Neural-network predictions for possibly hypothetical materials (not first-principles results).

## Ba2HoYTe4 [P2/m]
ML-r²SCAN+rVV10 results
transverse elastic wave velocity v_t: 2.02 km/s

## CoZn2O6 [P-31m]
ML-r²SCAN+rVV10 results
imaginary part of the dielectric function at 633 nm: 9.9

## La3TlRhO7 [Amm2]
ML-r2SCAN results
total density of states (TDOS) at E_F: 0.126 per eV per atom

## KNdSe2 [R-3m]
ML-r²SCAN+rVV10 and r²SCAN results
binding energy of the hole polaron: 56 meV